Estimates, from a fitted model

Columns: ML-estimated incompressibility [gigapascals]; ML-estimated Debye temperature [K]; ML-estimated thermal conductivity [W/m·K]
Pt$_{0.2}$Ti$_{0.8}$ = 148 328 9
C2/c NaCr(CO$_{3}$)$_{2}$ = 68 542 4.2
Co0.6Ni0.4 = 188 456 140
Sc$_{5}$S$_{2}$Pt$_{2}$ = 117 291 5.6
BaNd$_{13}$C$_{4}$S$_{9}$N$_{13}$ = 83 293 2.0
F$\bar{4}$3m Er$_{0.95}$Ho$_{0.05}$HO = 120 395 3.4
Cd2Ni3 = 120 284 39
W$_{5}$N$_{6}$ = 362 458 26